Estimated by a model fitted to DFT

At the ML-estimated DFT-HSE06 level, the (Ge_Si + Cu_i) complex in quartz (silica) [P3221] (remark: shallow levels aren't counted) shows an E(1+/1-) - E_VBM of 5.02 eV.